Calculated results with some random noise added

crystal & symmetry & system & method & remark & result \\
\hline
monoclinic HfO2 & - & Si(Hf)–Nb(Hf) pair & approximate HSE06 & - & trap level Et − Ev (2+/+) 0.31 eV \\
CdTe & - & V(Cd)–Br(Te) pair & approximate HSE06 & - & E_bind (n-type limit, EF = Ec, energy cost of separating the pair) 1.06 eV \\
diamond-cubic C & Fd-3m, no. 227 & diffusion of the O(C)-V(C) complex, -1 charge state, unpaired electrons: 3 & approximate r2SCAN & The lowest form's or the saddle's largest moves, in the smaller cell and then in HSE06, add up to over 0.8 Å, so HSE06's value is less sure; If the spin changes on the way, to 1 unpaired electrons, the barrier in r2SCAN could be as low as 4.81 eV; If the spin changes on the way, to 1 unpaired electrons, the barrier in HSE06 could be as low as 5.16 eV & barrier to long-range migration in three dimensions 4.73 eV \\
bixbyite In2O3 & Ia-3, no. 206 & diffusion of the Y(In)-V(In) complex, -3 charge state & approximate r2SCAN & - & barrier to long-range migration in three dimensions 1.75 eV \\
tetragonal TiSrO3 & - & V(Sr)–V(O) pair & approximate HSE06 & sensitive to the host's soft mode; the perfect host can distort, which the reference lacks & E_bind ((V(O)–V(Sr))^0 formed from V(O)^2+ + V(Sr)^2-, energy cost of separating the pair) 0.19 eV \\
wurtzite AlN & P63mc & Ca on Al's site next to Mg on Al's site & approximate HSE06 & - & trap depth Ec − Et (+/0) 5 eV \\
θ-Al2O3 & - & Si(Al)–Mg(Al) pair & approximate HSE06 & - & trap level Et − Ev (+/0) -0.17 eV \\
wurtzite GaN & P63mc & As on N's site next to Li on Ga's site & approximate HSE06 & As_N–Li_Ga can rearrange into a lower defect & E_bind ((As(N)–Li(Ga))^2- formed from As(N)^0 + Li(Ga)^2-, energy cost of separating the pair) 0.17 eV \\
beta-Ga2O3 & C2/m & Be on Ga's site next to interstitial Li & approximate HSE06 & - & E_bind ((Be(Ga)–Li(i))^+ formed from Be(Ga)^0 + Li(i)^+, energy cost of separating the pair) 0.96 eV \\
GaAs & - & Si(Ga)–Cu(Ga) pair & approximate HSE06 & - & E_bind (neutral pair from neutral constituents, energy cost of separating the pair) 1.51 eV \\
wurtzite ZnO & P63mc & vacancy of Zn next to interstitial H & approximate HSE06 & - & trap depth Ec − Et (0/-) 1.78 eV \\
3C-SiC & F-43m, no. 216 & diffusion of the N(Si)-V(Si) complex, -1 charge state, unpaired electrons: 2 & approximate r2SCAN & - & barrier to long-range migration in three dimensions 5.84 eV \\
hexagonal La2O3 & - & Si(La)–Hf(La) pair & approximate HSE06 & the host may rearrange around Hf_La–Si_La(0) & trap depth Ec − Et (2+/0) 0.85 eV \\
GaP & - & diffusion of interstitial Pt, neutral & approximate HSE06 & - & barrier to long-range migration in three dimensions 1.05 eV \\
zinc-blende BN & F-43m, no. 216 & diffusion of interstitial Cr, +2 charge state, unpaired electrons: 2 & approximate HSE06 & - & barrier to long-range migration in three dimensions 2.27 eV \\
bulk 2H-WS2 & P6_3/mmc, no. 194 & diffusion of interstitial Co, neutral, unpaired electrons: 1 & approximate r2SCAN & - & E_mig within the (0 0 1) plane 0.99 eV \\
bromellite (BeO) & - & V(O)–V(Be) pair & approximate HSE06 & - & trap level Et − Ev (0/-) 5.05 eV \\
alpha-quartz SiO2 & P3221 & Al on Si's site next to Ga on Si's site & approximate HSE06 & - & trap depth Ec − Et (0/-) 6.38 eV \\
Si & - & Pt(Si)–Bi(Si) pair & approximate HSE06 & - & E_bind (EF = Ev + Eg/2, energy cost of separating the pair) 0.15 eV \\
MgO & - & Na(Mg)–Na(Mg) pair & approximate HSE06 & - & E_bind ((Na(Mg)–Na(Mg))^2- formed from Na(Mg)^- + Na(Mg)^-, energy cost of separating the pair) -0.77 eV \\
bulk 2H-MoS2 & P6_3/mmc, no. 194 & diffusion of interstitial La, +3 charge state & approximate r2SCAN & r2SCAN's barrier changed by -0.38 eV from the smaller supercell to the larger, so it may not be converged in the cell's size & E_mig within the (0 0 1) plane 1.81 eV \\
BAs & F-43m & Zn migration by the vacancy mechanism, zinc-blende, on B's site, paired with a vacancy of B, charge -4 & approximate HSE06 & The guest and the vacancy have formal charges of one sign, so they may repel, and be kept together only by the definition; In r2SCAN a form with the empty site further from the guest, or the host further rearranged, lies up to 0.2 eV below the lowest compact form; The r2SCAN search in 216 sites also met a path whose top is at only about 3.1 eV & barrier to long-range migration in three dimensions 3.8 eV \\
α-SnO & - & Ga(Sn)–Ga(Sn) pair & approximate HSE06 & - & trap level Et − Ev (2+/0) -0.4 eV \\
zircon-type ZrSiO4 & I4_1/amd, no. 141 & diffusion of interstitial Mn, +3 charge state, unpaired electrons: 4 & approximate HSE06 & - & [0 0 1] migration barrier 1.09 eV \\